Output of a DFT surrogate for possibly hypothetical materials (not calculations)

| formula | symmetry | case | theory | remark | result |
|---|---|---|---|---|---|
| Hf2ZrTi2Os5Ir5Al5 | I-4m2 | - | ML-DFT-r2SCAN | - | estimated Eg 0.4 eV |
| B32 LiGa (111) deposited on cubic SrCl2 (110), fit 2 | - | - | ML-r2SCAN+rVV10 | this method failed a lab check | work of separation (WoS) 0.5 J/m^2 |
| cubic V3Si (110) deposited on cubic NaBr (100) | - | - | ML-r2SCAN+rVV10 | this method failed a lab check | work of separation (WoS) 0.7 J/m^2 |
| CuAlSe2 (copper aluminum selenide) | I-42d | Sb_Se | an ML model of the study of a defect (r2SCAN, against HSE06's band edges) | further charges may be stable | E_form (mid-gap Fermi level, growth conditions favoring the defect) 1.3 eV |
| ordered Mg0.25Hg0.75Te | P-43m | - | ML-r2SCAN+rVV10 | - | mh* 0.6 m0 |
| junction between BiInO3 and KTa0.25Nb0.75O3, (001) orientation, at the in-plane lattice constant of CaZr0.5Ge0.5O3 | - | - | an ML model of a dielectric-dependent hybrid + SOC | this method failed a lab check | VBO (BiInO3 − KTa0.25Nb0.75O3) 0.9 eV |
| Hf15Se46Si39 glass | - | - | ML-DFT-r2SCAN | a learned potential made the glass | zero-frequency dielectric constant 11 |
| Y4O4Se3 | Amm2 | - | ML-DFT-r2SCAN | - | clamped-ion permittivity ε∞ computed with the r2SCAN functional 7.9 |
| Pb3Re on amorphous ZrO2 | - | - | ML-DFT-r2SCAN | a learned potential made the glass; this method failed a lab check | gate electrode EWF 4.2 eV |
| Re (0001)/V-terminated SrVO3 (001) (cubic perovskite structure) stack | - | - | ML-r2SCAN+rVV10 | this method failed a lab check | interfacial cleavage energy 2.5 J/m^2 |
| BaPd2Sn | Pmmn | (001) face | ML-DFT-r2SCAN | - | surface energy per unit area 0.5 J/m^2 |
| La2H4Se | R-3m | - | ML-r2SCAN and r2SCAN+rVV10 | - | static k value 15 |
| Sr3LaAl2Ta2O12 | P-4m2 | neutral O vacancy, O-rich | ML-DFT-r2SCAN | - | defect formation enthalpy ΔHf 6.5 eV |
| Zn2CuGaS4 | I-42m | neutral Zn vacancy, Zn-rich | ML-r2SCAN+rVV10 | - | defect formation enthalpy ΔHf 2.9 eV |
| Ag2CdGeS2Se2 | C2 | (110) face | ML-DFT-r2SCAN | - | ionization potential 5.7 eV |
| C9H18Cl4N3O2P3 | P-1 | - | ML-r2SCAN+rVV10 | - | mh* 15 m0 |
| HfAsSe | P4/nmm | - | ML-DFT-r2SCAN | - | bulk modulus B 105 GPa |
| Sr3UO6 | P21/c | - | ML-DFT-r2SCAN | - | static k value 15 |
| SrCuGe2O6 | C2/c | (110) face | ML-DFT-r2SCAN | - | ionization potential 6.3 eV |
| La3S4 on β-Ga2O3(001) | - | - | ML-r2SCAN with HSE06 band edges | this method failed a lab check | Schottky barrier to the conduction band -0.1 eV |
| W2RhNiP4 | P-3m1 | - | ML-DFT-r2SCAN | - | bulk modulus B 218 GPa |
| In2O3-SrO-P2O5 glass (29.9 mol% In2O3 and 19.4 mol% P2O5, balance SrO) | - | - | ML-r2SCAN+rVV10 | a learned potential made the glass | formation energy per atom -2.6 eV atom⁻¹ |
| AgEuFeTiO6 | Pc | at 300 K | ML-r2SCAN+U | - | phonon thermal conductivity of the isotopically pure crystal 2.6 W m⁻¹ K⁻¹ |
| Al2O3-Ta2O5 glass (36 mol% Ta2O5, balance Al2O3) | - | - | ML-r2SCAN with HSE06's shift | a learned potential made the glass; this method failed a lab check | estimated E_Tauc 5.0 eV |